K₂BaGeO₄ (No. 31)
functional: ML-r2SCAN
cv at 298 K: 0.472 J g⁻¹ K⁻¹

YIr₂Ga (No. 204)
functional: ML-r2SCAN
cv at 298 K: 0.177 J g⁻¹ K⁻¹

KYSiSe₄ (No. 156)
functional: ML-r²SCAN+rVV10
cv at 298 K: 0.347 J g⁻¹ K⁻¹

CaCF (No. 12)
functional: ML-r2SCAN
cv at 298 K: 0.859 J g⁻¹ K⁻¹

Ca₄SbNS (No. 63)
functional: ML-r²SCAN+rVV10
cv at 298 K: 0.486 J g⁻¹ K⁻¹

SrPbY4S8 (R3m)
functional: ML-r²SCAN+rVV10
cv at 298 K: 0.357 J g⁻¹ K⁻¹

K₂ScSi₆O₁₃F₃ (No. 87)
functional: ML-r2SCAN
cv at 298 K: 0.745 J g⁻¹ K⁻¹

Sc2ZnNO8 (Cmmm)
functional: ML-r2SCAN
cv at 298 K: 0.741 J g⁻¹ K⁻¹

PtMo₃Se₂O₆ (No. 187)
functional: ML-r²SCAN+rVV10
cv at 298 K: 0.306 J g⁻¹ K⁻¹

Cu₂NbSiS₄ (No. 42)
functional: ML-r2SCAN
cv at 298 K: 0.467 J g⁻¹ K⁻¹

Al₂Zn(SO₄)₂(TeO₃)₂ (No. 2)
functional: ML-r2SCAN
cv at 298 K: 0.535 J g⁻¹ K⁻¹

Ir4I3BrO8 (Cc)
functional: ML-r2SCAN
cv at 298 K: 0.233 J g⁻¹ K⁻¹